Properties predicted by machine learning for possibly hypothetical materials (not first-principles results)

Task: estimate the ML-r²SCAN with HSE06's shift result for a-AlTeSe (atomic ratio Al:Te:Se = 51:42:7) (remark: a learned potential made the glass; this method failed a lab check).
Answer: estimated Tauc gap energy ET 1.72 eV

Task: estimate the ML-r²SCAN with HSE06's shift result for amorphous Ag30Al35Se35 (remark: a learned potential made the glass; this method failed a lab check).
Answer: estimated Tauc gap energy ET 1.72 eV

Task: estimate the ML-r²SCAN with HSE06's shift result for a-Al–Hf–Nb–O (28.7 at.% Al, 6.8 at.% Hf, 2.3 at.% Nb and 62.3 at.% O) (remark: a learned potential made the glass; this method failed a lab check).
Answer: estimated Tauc gap energy ET 4.62 eV

Task: estimate the ML-r²SCAN with HSE06's shift result for a-Ti–Nb–Sr–O (25.6 at.% Ti, 5.9 at.% Nb, 1.3 at.% Sr and 67.2 at.% O) (remark: a learned potential made the glass; this method failed a lab check).
Answer: estimated Tauc gap energy ET 4.05 eV

Q: What does ML-r²SCAN with HSE06's shift give for a-Al–Y–Hf–O–N (21.6 at.% Al, 12.8 at.% Y, 5.6 at.% Hf, 53.9 at.% O and 6 at.% N) (remark: a learned potential made the glass; this method failed a lab check)?
A: The estimated Tauc gap energy ET is 4.82 eV.

Task: estimate the ML-r²SCAN with HSE06's shift result for amorphous Si65Nb35 oxide (remark: a learned potential made the glass; this method failed a lab check).
Answer: estimated Tauc gap energy ET 4.76 eV

Task: estimate the ML-r²SCAN with HSE06's shift result for amorphous P55Ta25La10Zr10 oxide (remark: a learned potential made the glass; this method failed a lab check).
Answer: estimated Tauc gap energy ET 5.19 eV

Q: What does ML-r²SCAN with HSE06's shift give for a-Nb–Hf–O (25.8 at.% Nb, 3.2 at.% Hf and 71 at.% O) (remark: a learned potential made the glass; this method failed a lab check)?
A: The estimated Tauc gap energy ET is 4.18 eV.

Q: What does ML-r²SCAN with HSE06's shift give for amorphous Sr oxide (remark: a learned potential made the glass; this method failed a lab check)?
A: The estimated Tauc gap energy ET is 3.63 eV.

Task: estimate the ML-r²SCAN with HSE06's shift result for a-SnSiSe (atomic ratio Sn:Si:Se = 10:29:61) (remark: a learned potential made the glass; this method failed a lab check).
Answer: estimated Tauc gap energy ET 2.09 eV

Task: estimate the ML-r²SCAN with HSE06's shift result for a-GeSbTeS (atomic ratio Ge:Sb:Te:S = 4:13:77:6) (remark: a learned potential made the glass; this method failed a lab check).
Answer: estimated Tauc gap energy ET 0.53 eV

Q: What does ML-r²SCAN with HSE06's shift give for amorphous Sn51Hf29Co13In7 oxide (remark: a learned potential made the glass; this method failed a lab check)?
A: The estimated Tauc gap energy ET is 3.20 eV.